Source of all values: a machine-learned model estimating the named method's output, not calculations or measurements. Some random noise has been added.

Result for Au (001)/YF₃ (111) (β-YF3 type) with sulfur at an areal density of 9.2 nm^-2 between film and substrate (remark: this method failed a lab check: a work of adhesion's change between two substrates), ML-r2SCAN+rVV10 level, relaxed separation work: about 0.2 J m⁻².
With the ML-HSE06 hybrid DFT functional, the binding energy (positive if they attract) (between neutral defects) for a defect pair of Re incorporated on the Ge sublattice and Pd incorporated on the Ge sublattice (Re<sub>Ge</sub>–Pd<sub>Ge</sub>) in zinc-blende Si<sub>0.5</sub>Ge<sub>0.5</sub> (ordered alloy phase) works out to 0.3 eV.
Estimated interface segregation energy (referenced to the dopant inside the semiconductor, negative if the best interface site attracts it) for substitutional selenium on the Si site at the boundary between Si (100) and a film of CaPb₃ (relaxed from COD 5910096) (remark: an idealized interface) (ML-r2SCAN meta-GGA): about -2.3 eV.
In the ML-r2SCAN meta-GGA description of the W_i defect at the interface that Si (100) forms with RhGe (remark: an idealized interface), the dopant segregation energy (best interface site relative to the semiconductor interior, negative if the interface is preferred) is -1.9 eV.
In this work, the trap binding energy (last interstitial only, all species neutral, positive if trapped) for interstitial manganese held at a cluster of two As substituted next to a vacancy in diamond-cubic Ge at the ML-HSE06 hybrid DFT level is 3.8 eV.
For reference, the ML-HSE06 hybrid DFT pair binding energy (positive if bound) for neutral defects for a B–Co defect pair (B_i–Co_i) in θ-alumina (C2/m, #12) is 2.1 eV.
For a defect pair of an antimony-for-tin substitution and the molybdenum interstitial in α-stannous oxide (P4/nmm), ML-HSE06 hybrid DFT gives the binding energy (positive if they attract) (between neutral defects) as about 1.2 eV.
When a Mn interstitial adjacent to a Mn substitutional on W in 2H-WSe2 (P63/mmc) is treated with ML-HSE06 hybrid DFT, the pairing energy for neutral defects (energy cost of separating the pair) is 3.03 eV.
The incremental binding energy (separate cluster and interstitial minus the combined complex, all neutral) for diamond cubic Si containing one molybdenum atom in an interstitial position attached to a single S2V defect, according to ML-HSE06 hybrid DFT, is 2.1 eV.
Question: For one sulfur atom in an interstitial position trapped by a complex of one vacancy and two As on adjoining lattice sites in diamond cubic Si (Fd-3m) (remark: all defects neutral), what is the stepwise interstitial binding energy in ML-HSE06 hybrid DFT? Answer: 3.5 eV.
ML-r2SCAN meta-GGA interface segregation energy (referenced to the dopant inside the semiconductor, negative if the best interface site attracts it) for a single ruthenium interstitial at the a-CaO/Si (100) interface (remark: an idealized interface; a learned potential made the glass): -0.14 eV.
The interfacial dopant segregation energy that ML-r2SCAN meta-GGA assigns to the Ti₅Sn₃/Si (100) interface with the Hf_i defect (remark: an idealized interface) is -3.5 eV.
Density functional theory with ML-r2SCAN+rVV10 puts the relaxed work of separation (cost per unit area of detaching the film, with the impurity on the more favourable face) for the Ag (111)/MoB (110) (α-MoB type) stack with 0.40 ML of carbon between the layers (remark: this method has passed no lab check, and failed one on pairs that react) at about 1.9 J m⁻².
This section concerns Bi on Al's site next to interstitial Li in wurtzite AlN (P63mc), whose association energy (isolated defects minus complex) for neutral pair from neutral constituents in ML-HSE06 hybrid DFT is about 0.8 eV.
